Cu2S3 (Cmc21), Cu migration by the vacancy mechanism, charge: 1, path: the easiest by ML-r2SCAN+rVV10 on a learned potential's paths -> migration barrier 0.65 eV
ZrRhAl (F-43m, no. 216), interstitial rhodium diffusion, path: the easiest by ML-r2SCAN on a learned potential's paths -> migration barrier 0.80 eV
Sn$_2$Cu$_3$O$_5$ (Cmmm, no. 65), interstitial tin diffusion, ion charge: 2, path: the easiest by ML-r2SCAN on a learned potential's paths -> migration barrier 0.89 eV
Mg2InB2 (P63/mmc), In migration by the vacancy mechanism, path: the easiest by ML-r2SCAN on a learned potential's paths -> migration barrier 0.72 eV
Co$_9$Cu$_3$Si$_8$Ge$_{16}$ (Pm-3m, no. 221), interstitial silicon diffusion, path: the easiest by ML-r2SCAN on a learned potential's paths -> migration barrier 0.85 eV
Li$_2$Cu(NO$_3$)$_4$ (P2$_1$/c, no. 14), lithium diffusion via vacancies, ion charge: 1, path: the easiest by ML-HSE06 on a learned potential's paths -> migration barrier 0.61 eV
RhPdGa (Pnma), Pd migration by the interstitial mechanism, path: the easiest by ML-r2SCAN on a learned potential's paths -> migration barrier 0.49 eV
EuC3 (Pm-3m), C migration by the vacancy mechanism, path: the easiest by ML-r2SCAN on a learned potential's paths -> migration barrier 1.35 eV